Machine-learning estimates, not calculations

compound	functional	remark	separation work [J m⁻²]
I4/mcm V5Si3(100) on Im-3m Nb(100)	surrogate r2SCAN+rVV10	-	5.44
P-31m Ta2N(11-2-1) on Pnnm OsAs2(010)	surrogate r2SCAN+rVV10	this method failed a lab check: work of separation	3.29
P-1 Ca2V2O7(100) on I4/mmm Ba2ZrS4(001)	surrogate r2SCAN+rVV10	-	1.06
Pm-3m RuAl(100)/P4/mmm NbRu(111)	surrogate r2SCAN+rVV10	-	6.34
Pm-3m TiRu(100)/Cmcm TiSi₂(021)	surrogate r2SCAN+rVV10	-	4.5
Pna2₁ BiInO₃(110)/Fm-3m GeTe(100)	surrogate r2SCAN+rVV10	-	0.64
Pm-3m ZrRh₃(111)/P6₃mc MoN(11-20)	surrogate r2SCAN+rVV10	-	4.42
Fm-3m LaSe(100)/Fm-3m Ag(100)	surrogate r2SCAN+rVV10	-	1.23